| crystal | symmetry | case | theory | remark | result |
|---|---|---|---|---|---|
| Tc5Ge3B | P6_3/mcm, #193 | B_Ge–Ge_B double antisite, charge: 0 | ML-r2SCAN | - | ΔE for site exchange of a nearby atom pair 2.01 eV |
| Ir(111) deposited on B-terminated ReB2(0001) | - | - | ML-r²SCAN+rVV10 | this method failed a lab check | work of separation W_sep 3.54 J/m^2 |
| In0.625Ga0.375As0.6875P0.3125/ZnSe0.8125Te0.1875 on Si0.875Ge0.125(001) | - | - | ML-HSE06 + SOC | this method failed a lab check | ΔEv (first layer relative to the second layer) 0.60 eV |
| Ca4MgBeSb2As2 | R-3, #148 | - | ML-r2SCAN | - | low-frequency dielectric constant 16.0 |
| TaMoSn4 | I4/mcm, #140 | - | ML-r2SCAN | - | predicted bandgap energy 0.00 eV |
| FeNi2B | Pnma, #62 | (210) surface | ML-r2SCAN | - | electron work function 4.85 eV |
| BaSrZnN2 | I4/mmm, #139 | N_i | ML-r²SCAN with HSE06 band edges | further charges may be stable | (1+/0) thermodynamic transition level above the valence band edge 0.52 eV |
| Ag4Mo5O17 | P-1, #2 | temperature: 300 | ML-r2SCAN | - | isotropic average of the lattice thermal conductivity tensor at room temperature without isotopic disorder (phonon Boltzmann equation, r2SCAN meta-GGA) 0.75 W/mK |
| cubic Si(110)/tetragonal SnF4(001) interface | - | - | ML-r²SCAN+rVV10 | this method failed a lab check | work of separation W_sep 1.28 J/m^2 |
| TaRe2F6 | P-1, #2 | V_Re[0], at the Re-rich extreme | ML-r²SCAN+rVV10 | - | defect formation energy 1.47 eV |
| Zn3BeSe4 | P-43m | Al on Zn's site, in the growth that favours it most | ML-r²SCAN with HSE06 band edges | further charges may be stable | defect formation energy at mid-gap -0.02 eV |
| InAl2N3 | Cc, #9 | S_N, optimal growth conditions for forming the defect | ML-r²SCAN+rVV10 with HSE06 band edges | further charges may be stable | defect formation energy at mid-gap 1.18 eV |
| CaCu4Zn4 | I4/m, #87 | - | ML-r2SCAN | - | ΔEf -0.11 eV atom⁻¹ |
| a-In2O3-Nb2O5-GeO2 (molar ratio 78.1:12.4:9.5) | - | - | ML-r²SCAN+rVV10 | a learned potential made the glass | modulus of elasticity 103 GPa |
| CsRb2Li3B6F24 | C2/c, #15 | - | ML-HSE06 | - | predicted bandgap energy 10.00 eV |
| PdCu on 4H-SiC(0001) | - | - | ML-r²SCAN with HSE06 band edges | this method failed a lab check | n-type barrier height 1.57 eV |